Approximate values from a learned model for real and hypothetical materials (not first-principles results).

compound  symmetry  method  plasma frequency [eV]
ScTaB4  P6/mmm  ML-r2SCAN  4.7
Co15Ni2Pd  P-31m, trigonal  ML-r2SCAN  6.2
La3CoPt  P21/c  ML-r2SCAN  1.9
Ba3Pd2Bi3  Cmcm  ML-r2SCAN+rVV10  2.1
SmSnAl  P-62m, hexagonal  ML-r2SCAN  2.4
TiNi5Al2  I4/mmm  ML-r2SCAN  3.2
AgGa7Al4  C2  ML-r2SCAN  7.1
ordered Cs0.75Rb0.25Pu2F8  Cc, monoclinic  ML-r2SCAN+U  0.3
CaAuBaSb2  I-4m2, tetragonal  ML-r2SCAN  2.7
MgV4As4P3  P-3m1  ML-r2SCAN  2.1
Hf4TaMo7  R-3m, rhombohedral  ML-r2SCAN  4.7
MoRh2Pd  Cmcm, orthorhombic  ML-r2SCAN  3.8